A fitted model's guesses

Calculations on PdPt2Zn [Pmmn] with ML-DFT-r2SCAN yield an imaginary part of the interband dielectric function at 1.25 eV of 39.
Calculations on AuV4Co3 [P4/mmm] with ML-DFT-r2SCAN yield an imaginary part of the interband dielectric function at 1.25 eV of 36.
Calculations on TiAl4V3Ni4 [P6/mmm] with ML-DFT-r2SCAN yield an imaginary part of the interband dielectric function at 1.25 eV of 39.
With ML-r2SCAN+rVV10, we obtain for tetragonal Bi3Te8As6Ru9Se2 [I-42m, no. 121] an imaginary part of the interband dielectric function at 1.25 eV of 11.
With ML-DFT-r2SCAN, we obtain for tetragonal Ba2NiPt3Sn4 [P-4m2, no. 115] an imaginary part of the interband dielectric function at 1.25 eV of 26.
Calculations on hexagonal La5Sn3I [P63/mcm, no. 193] with ML-DFT-r2SCAN yield an imaginary part of the interband dielectric function at 1.25 eV of 18.
Calculations on BaY6Zn7Rh [I-4m2] with ML-DFT-r2SCAN yield an imaginary part of the interband dielectric function at 1.25 eV of 25.
With ML-DFT-r2SCAN, we obtain for tetragonal SrCoMnTc2 [P4/nmm, no. 129] an imaginary part of the interband dielectric function at 1.25 eV of 27.
With ML-DFT-r2SCAN, we obtain for rhombohedral Fe4CoSnAu2 [R-3m, no. 166] an imaginary part of the interband dielectric function at 1.25 eV of 23.
Calculations on tetragonal HfZrCa2Cu2Ga2 [P-4m2, no. 115] with ML-DFT-r2SCAN yield an imaginary part of the interband dielectric function at 1.25 eV of 24.
With ML-DFT-r2SCAN, we obtain for VCrPd [P4/nmm] an imaginary part of the interband dielectric function at 1.25 eV of 38.
Calculations on SrNi9Sn2 [R-3m] with ML-DFT-r2SCAN yield an imaginary part of the interband dielectric function at 1.25 eV of 37.
Calculations on orthorhombic ZrPtSi2 [Cmcm, no. 63] with ML-DFT-r2SCAN yield an imaginary part of the interband dielectric function at 1.25 eV of 33.
Calculations on rhombohedral Zr2Zn7 [R-3m, no. 166] with ML-DFT-r2SCAN yield an imaginary part of the interband dielectric function at 1.25 eV of 30.
Calculations on AgGaSn2 [P4/mmm] with ML-DFT-r2SCAN yield an imaginary part of the interband dielectric function at 1.25 eV of 49.
With ML-DFT-r2SCAN, we obtain for tetragonal HfCr2Al5 [I4/mmm, no. 139] an imaginary part of the interband dielectric function at 1.25 eV of 29.
With ML-DFT-r2SCAN, we obtain for rhombohedral BaZnGa2Ge [R3, no. 146] an imaginary part of the interband dielectric function at 1.25 eV of 25.
Calculations on tetragonal Pd2SiZn3 [P4/mmm, no. 123] with ML-DFT-r2SCAN yield an imaginary part of the interband dielectric function at 1.25 eV of 33.
Calculations on orthorhombic Ta4Ga4Fe4CoRu3 [Pmn21, no. 31] with ML-DFT-r2SCAN yield an imaginary part of the interband dielectric function at 1.25 eV of 25.
With ML-DFT-r2SCAN, we obtain for VCo2Pd [R-3m] an imaginary part of the interband dielectric function at 1.25 eV of 55.
With ML-DFT-r2SCAN, we obtain for orthorhombic Sr2Ca3Zn [Cmmm, no. 65] an imaginary part of the interband dielectric function at 1.25 eV of 16.
With ML-DFT-r2SCAN, we obtain for Mg2Pd3Ga4 [C2/m] an imaginary part of the interband dielectric function at 1.25 eV of 32.
With ML-DFT-r2SCAN, we obtain for monoclinic Zr2PtRh [P21/m, no. 11] an imaginary part of the interband dielectric function at 1.25 eV of 26.
With ML-DFT-r2SCAN, we obtain for tetragonal Nb2AuGa2Al3 [P-4m2, no. 115] an imaginary part of the interband dielectric function at 1.25 eV of 19.